Surrogate-model predictions

silicon, first-neighbour pair formed by one C atom in place of a host Si atom and one Mn atom in an interstitial position by ML-HSE06 → energy gain upon C_Si(0) + Mn_i(+1) → C_Si–Mn_i(+1) 0.07 eV